{"formula": "amorphous Ge64Al36 oxide", "xc": "ML-r2SCAN with HSE06's shift", "remark": "a learned potential made the glass; this method failed a lab check", "predicted Tauc gap [eV]": 4.50}
{"formula": "amorphous 93HfO2·5.3La2O3·1.6Al2O3", "xc": "ML-r2SCAN with HSE06's shift", "remark": "a learned potential made the glass; this method failed a lab check", "predicted Tauc gap [eV]": 5.52}
{"formula": "amorphous Sn67Si25In8 oxide", "xc": "ML-r2SCAN with HSE06's shift", "remark": "a learned potential made the glass; this method failed a lab check", "predicted Tauc gap [eV]": 2.78}
{"formula": "a-Ge16As18Se66", "xc": "ML-r2SCAN with HSE06's shift", "remark": "a learned potential made the glass; this method failed a lab check", "predicted Tauc gap [eV]": 1.73}
{"formula": "amorphous 56.1GeO2·23.5TiO2·18.4TeO2·2Al2O3", "xc": "ML-r2SCAN with HSE06's shift", "remark": "a learned potential made the glass; this method failed a lab check", "predicted Tauc gap [eV]": 4.28}
{"formula": "amorphous 56.8ZrO2·23.5Bi2O3·19.8GeO2", "xc": "ML-r2SCAN with HSE06's shift", "remark": "a learned potential made the glass; this method failed a lab check", "predicted Tauc gap [eV]": 3.89}
{"formula": "amorphous 77.3SiO2·17.2Bi2O3·5.5Lu2O3", "xc": "ML-r2SCAN with HSE06's shift", "remark": "a learned potential made the glass; this method failed a lab check", "predicted Tauc gap [eV]": 4.52}
{"formula": "a-Sn46Sb14Se40", "xc": "ML-r2SCAN with HSE06's shift", "remark": "a learned potential made the glass; this method failed a lab check", "predicted Tauc gap [eV]": 0.42}
{"formula": "amorphous 90.5P2O5·9.5ZrO2", "xc": "ML-r2SCAN with HSE06's shift", "remark": "a learned potential made the glass; this method failed a lab check", "predicted Tauc gap [eV]": 6.32}
{"formula": "amorphous 46MgO·21.7Al2O3·29.8CaO·2.5B2O3", "xc": "ML-r2SCAN with HSE06's shift", "remark": "a learned potential made the glass; this method failed a lab check", "predicted Tauc gap [eV]": 4.92}
{"formula": "amorphous Ta29Sb29Si27Ti15 oxide", "xc": "ML-r2SCAN with HSE06's shift", "remark": "a learned potential made the glass; this method failed a lab check", "predicted Tauc gap [eV]": 4.35}
{"formula": "amorphous 52.7La2O3·27.5TiO2·10.7ZrO2·9.2GeO2", "xc": "ML-r2SCAN with HSE06's shift", "remark": "a learned potential made the glass; this method failed a lab check", "predicted Tauc gap [eV]": 4.76}
{"formula": "amorphous Hf90Zr10 oxynitride with 50% N", "xc": "ML-r2SCAN with HSE06's shift", "remark": "a learned potential made the glass; this method failed a lab check", "predicted Tauc gap [eV]": 3.16}
{"formula": "amorphous P53Ta35Hf12 oxide", "xc": "ML-r2SCAN with HSE06's shift", "remark": "a learned potential made the glass; this method failed a lab check", "predicted Tauc gap [eV]": 4.99}
{"formula": "a-Al22Se78", "xc": "ML-r2SCAN with HSE06's shift", "remark": "a learned potential made the glass; this method failed a lab check", "predicted Tauc gap [eV]": 1.55}
{"formula": "a-Zn42Si11Te29S18", "xc": "ML-r2SCAN with HSE06's shift", "remark": "a learned potential made the glass; this method failed a lab check", "predicted Tauc gap [eV]": 1.64}